Surrogate-model predictions

At the surrogate DFT-HSE06 level, the F_i–Be_i center in 3C-carborundum shows a complex binding energy for neutral pair from neutral constituents (energy released on pairing) of 3.69 eV.

According to ML-predicted DFT-HSE06, the Nb_Ga–Mo_Ga center in beta-gallium sesquioxide (C2/m) has a complex binding energy for neutral pair from neutral constituents (energy released on pairing) of 0.15 eV.